Estimates for ideal, clean interfaces

surrogate r2SCAN+rVV10 gives Fm-3m CoSi2(110) on P42/mnm CrO2(100) a work of separation (WoS) of 2.7 J/m^2. surrogate r2SCAN+rVV10 gives a film of full-Heusler Co2FeAl(111) on chalcopyrite MgGeAs2(110) (remark: this method failed a lab check: work of separation) a work of separation (WoS) of 2.6 J/m^2.